Surrogate-model predictions

Ti₂O(0001) [P-3m1] on a CuI(100) [F-43m] substrate was studied in surrogate r2SCAN+rVV10 (remark: this method failed a lab check: work of separation), where its work of separation equals 2.12 J/m². Im-3m W(110) on P63/mmc Pm(0001) was studied in surrogate r2SCAN+rVV10, where its work of separation equals 3.34 J/m². Ru(0001) [P6₃/mmc] on a KMgH₃(110) [Pm-3m] substrate was studied in surrogate r2SCAN+rVV10 (remark: this method failed a lab check: work of separation), where its work of separation equals 1.92 J/m². the CaO(110)/Os(0001) interface was studied in surrogate r2SCAN+rVV10 (remark: this method failed a lab check: a work of adhesion's change between two substrates), where its work of separation equals 1.55 J/m². TaNi₂(112) [I4/mmm] on an YF₃(010) [Pnma] substrate was studied in surrogate r2SCAN+rVV10 (remark: this method failed a lab check: work of separation), where its work of separation equals 0.91 J/m². Within surrogate r2SCAN+rVV10, PtAl(100) [P2₁3] on an AuSn(10-11) [P6₃/mmc] substrate is found to have a work of separation of 1.86 J/m². NdTe(100) [Fm-3m] on an YSi₂(001) [I4₁/amd] substrate was studied in surrogate r2SCAN+rVV10, where its work of separation equals 1.23 J/m². Within surrogate r2SCAN+rVV10, P63/mmc CuS(0001) on Fd-3m LiGa(111) is found to have a work of separation of 1.39 J/m².